Estimates from a network trained on simulations for materials that may not exist (not calculations):

ML-r2SCAN+rVV10 gives a NiSi2(111) contact to monolayer Bi2Se3 a unrelaxed work of separation of 0.48 J/m².